LuMn2Al4 [I4/mmm, #139] by ML-r2SCAN → solar absorptance at zero transmittance 45 %
ZrIr2Ga3 [Cmmm, #65] by ML-r2SCAN → solar absorptance at zero transmittance 44 %
Ba7Ag4Au [Cm, #8] by ML-r2SCAN → solar absorptance at zero transmittance 42 %
In2GaSi2Bi [P6/mmm, #191] by ML-r2SCAN → solar absorptance at zero transmittance 24 %
La2Cu8GeRh2Au3 [Pmmn, #59] by ML-r2SCAN → solar absorptance at zero transmittance 38 %
Zr6Zn5Ga [Immm, #71] by ML-r2SCAN → solar absorptance at zero transmittance 45 %
La2Ga3Si2 [C2/m] by ML-r2SCAN → solar absorptance at zero transmittance 38 %
GeAsTe2 [Pmmm, #47] by ML-r2SCAN+rVV10 → solar absorptance at zero transmittance 14 %
Rh5Ga4Ge [P4/mmm, #123] by ML-r2SCAN → solar absorptance at zero transmittance 44 %
Y5Ge4Se [P4/mbm] by ML-r2SCAN+rVV10 → solar absorptance at zero transmittance 52 %
Ca5Mg13Zn13 [P-4m2, #115] by ML-r2SCAN → solar absorptance at zero transmittance 21 %
CaCu2Co2 [I4/mmm, #139] by ML-r2SCAN → solar absorptance at zero transmittance 40 %
Sr2PdAuIn4 [Amm2, #38] by ML-r2SCAN → solar absorptance at zero transmittance 40 %
Ba2V15W2 [Imma] by ML-r2SCAN → solar absorptance at zero transmittance 39 %
Ca2AgAu [P21/m] by ML-r2SCAN → solar absorptance at zero transmittance 34 %
Se2Ni4CP3 [P-4m2, #115] by ML-r2SCAN → solar absorptance at zero transmittance 46 %
La2AgAuAl6 [P4mm, #99] by ML-r2SCAN → solar absorptance at zero transmittance 39 %
Zr2AuAs [Amm2, #38] by ML-r2SCAN → solar absorptance at zero transmittance 49 %
YScPd2 [P4/mmm] by ML-r2SCAN → solar absorptance at zero transmittance 38 %
BaAg2AuIn [Imm2] by ML-r2SCAN → solar absorptance at zero transmittance 31 %
Mg6TeIn5 [Cccm] by ML-r2SCAN → solar absorptance at zero transmittance 21 %
Sc2Zn18Ni13Au6 [I-42m, #121] by ML-r2SCAN → solar absorptance at zero transmittance 35 %
Zr4GaSnBi2 [P-6m2, #187] by ML-r2SCAN → solar absorptance at zero transmittance 49 %
Mg3Si2 [Immm, #71] by ML-r2SCAN → solar absorptance at zero transmittance 44 %
ScZnAl2 [P4/mmm, #123] by ML-r2SCAN → solar absorptance at zero transmittance 41 %
Li3HoSn2 [P-3m1, #164] by ML-r2SCAN → solar absorptance at zero transmittance 51 %
YNb16Zn2Si4Ni [Pmma, #51] by ML-r2SCAN → solar absorptance at zero transmittance 38 %
Th4NiC2N2 [I4/mmm, #139] by ML-r2SCAN → solar absorptance at zero transmittance 58 %
Ba6Sr8Ni [R-3] by ML-r2SCAN → solar absorptance at zero transmittance 38 %
PtGaPd4 [C2/m, #12] by ML-r2SCAN → solar absorptance at zero transmittance 31 %
Y2ZrIr4Ga3 [P-4m2, #115] by ML-r2SCAN → solar absorptance at zero transmittance 47 %
TaNb6Sb3Pt12W2 [P-4m2, #115] by ML-r2SCAN → solar absorptance at zero transmittance 41 %